Approximate values from a learned model for possibly hypothetical materials (not first-principles results)

ML-r²SCAN+rVV10 run on Ba2RhH2 (I4/mmm), (001) surface finished: E_vac − EF = 2.6 eV
ML-r2SCAN run on Tl2MoSe4 (P31m) finished: enthalpy of formation = -0.4 eV per atom
ML-r²SCAN+rVV10 with HSE06 band edges run on film of orthorhombic GeSe (001) on monoclinic La2Si2O7 (011) finished: valence band offset Ev(GeSe) − Ev(La2Si2O7) = 2.3 eV
ML-r2SCAN run on Zr2FePdBi2 (I-42d, #122) finished: bulk elastic modulus = 119 GPa
ML-r2SCAN run on ZrSc2 (R-3m, #166), (10-17) surface finished: surface energy per unit area = 1.4 J m-2
ML-r²SCAN+rVV10 run on Cu3Au (111) bonded to Ta-terminated Ta2B (001) (CuAl2 structure) (remark: this method failed a lab check) finished: interfacial work of separation = 4.1 J m-2
ML-r²SCAN+rVV10 run on CaSO4 (C2/m, #12) finished: enthalpy of formation = -2.4 eV per atom
ML-r²SCAN and r²SCAN+rVV10 run on Rb2SnTe3 (C2/m, #12) finished: static relative permittivity = 8
ML-r²SCAN+rVV10 with HSE06 band edges run on film of cubic Ir (110) on tetragonal K2MgH4 (001) (remark: this method failed a lab check) finished: ΦBn = 0.9 eV
ML-r²SCAN+rVV10 run on Cs2In4Bi2Te13 (P3, #143) finished: shear modulus μ = 9 GPa
ML-r2SCAN run on HfZr3Sc8Sn2Sb4C8 (P4/mmm, #123) finished: shear modulus μ = 65 GPa
ML-HSE06 run on Yb2Be(SeO4)2(SnO3)2 (P-1, #2) finished: predicted Eg = 4.5 eV
ML-HSE06 + SOC run on Si0.625Ge0.25Sn0.125/Si0.96875Ge0.03125 on Si0.25Ge0.75(001) (remark: this method failed a lab check) finished: valence band offset Ev(Si0.625Ge0.25Sn0.125) − Ev(Si0.96875Ge0.03125) = 0.3 eV
ML-r2SCAN run on Ca2InSbO6 (Fm-3m) finished: high-frequency dielectric constant = 3.8
ML-r2SCAN run on melt-quenched amorphous Sn20.5Hf10.1Zn4.2O65.3 (remark: a learned potential made the glass) finished: total dielectric constant (electronic + ionic) = 16
ML-r²SCAN and r²SCAN+rVV10 run on CaAl2Se4 (Cccm, #66) finished: high-frequency dielectric constant = 5.3
ML-r²SCAN with HSE06's shift run on zinc aluminum silicon oxide glass (Zn0.42Al0.37Si0.21O1.395) (remark: a learned potential made the glass; this method failed a lab check) finished: predicted Tauc-plot optical bandgap = 4.0 eV
ML-r²SCAN+rVV10 run on melt-quenched amorphous Sn24.6Zn5.6Si4.9O64.8 (remark: a learned potential made the glass) finished: density = 5.9 g/cc
ML-r²SCAN+rVV10 run on melt-quenched amorphous Ca27.8Lu17.8O54.4 (remark: a learned potential made the glass) finished: density = 5.5 g/cc
ML-r²SCAN+rVV10 run on B12H11S3O5 (P21, #4) finished: effective mass of a hole (m*h) = 9 m_0
ML-r2SCAN run on Mo3Ga on diamond(111) finished: interface energy per unit area = 3.7 J m-2
ML-r2SCAN run on Nb3RuSi3 (Cmcm, #63), (130) surface finished: adsorption energy E_ads of H at the r2SCAN level = -1.0 eV
ML-r2SCAN run on KTl2Cl3 (Immm), (011) surface finished: ionization potential (IP) = 5.8 eV
ML-r²SCAN+rVV10 run on Mg3AgSb3 (P4/m, #83) finished: plasma energy ħω_p = 3.4 eV